These calculated values have been blurred a little, so none is exact

approximate HSE06 hybrid DFT predicts that O_i in monoclinic hafnium(IV) oxide has a (0/2-) transition level above the valence band of 2.63 eV.